Machine-learning estimates, not calculations

I4/mcm CuAl2(101) on Cmcm CaAg(010)
functional: ML-predicted r2SCAN+rVV10
work of separation: 1.98 J/m2

Fd-3m SrPd2(111) on P6222 NbSi2(0001)
functional: ML-predicted r2SCAN+rVV10
work of separation: 2.4 J/m2

ZrC(100) (Fm-3m) on a ZrSi<sub>2</sub>(001) (Cmcm) substrate
functional: ML-predicted r2SCAN+rVV10
work of separation: 2.31 J/m2

BaNb<sub>2</sub>O<sub>6</sub>(001) (C222<sub>1</sub>) on a TiO<sub>2</sub>(100) (P4<sub>2</sub>/mnm) substrate
functional: ML-predicted r2SCAN+rVV10
work of separation: 0.68 J/m2

Pnma TlAgTe(001) on P63/mmc BN(0001)
functional: ML-predicted r2SCAN+rVV10
work of separation: 0.25 J/m2

Mo(110) (Im-3m) on a CsBr(110) (Pm-3m) substrate
functional: ML-predicted r2SCAN+rVV10
remark: this method failed a lab check: work of separation
work of separation: 0.53 J/m2

Pd(001) deposited on NiSi<sub>2</sub>(111)
functional: ML-predicted r2SCAN+rVV10
remark: this method has passed no lab check, and failed one on pairs that react
work of separation: 4.2 J/m2

Sr(001) deposited on SrO(001)
functional: ML-predicted r2SCAN+rVV10
remark: this method failed a lab check: a work of adhesion's change between two substrates
work of separation: 0.56 J/m2

MoN(10-11) (P6<sub>3</sub>mc) on a W<sub>2</sub>B(101) (I4/mcm) substrate
functional: ML-predicted r2SCAN+rVV10
work of separation: 5.13 J/m2

V<sub>2</sub>C(111) (Pbcn) on a Ni<sub>2</sub>In<sub>3</sub>(10-10) (P-3m1) substrate
functional: ML-predicted r2SCAN+rVV10
work of separation: 3.18 J/m2

Fm-3m TiC(100) on Pnma TlF3(010)
functional: ML-predicted r2SCAN+rVV10
remark: this method failed a lab check: work of separation
work of separation: 2.51 J/m2

Nb(110) deposited on MoN-terminated MoN(11−20)
functional: ML-predicted r2SCAN+rVV10
remark: this method has passed no lab check, and failed one on pairs that react
work of separation: 4.54 J/m2

LiNbO<sub>2</sub>(0001) (P6<sub>3</sub>/mmc) on an Ag<sub>2</sub>SO<sub>4</sub>(001) (Fddd) substrate
functional: ML-predicted r2SCAN+rVV10
work of separation: 1.1 J/m2

Pm-3m Ti3AlC(111) on Fm-3m Cu(100)
functional: ML-predicted r2SCAN+rVV10
work of separation: 3.95 J/m2

Fm-3m YB12(111) on I4/mcm CoSn2(100)
functional: ML-predicted r2SCAN+rVV10
work of separation: 2.26 J/m2

NdCd(110) (Pm-3m) on a Sb(0001) (R-3m) substrate
functional: ML-predicted r2SCAN+rVV10
work of separation: 1.27 J/m2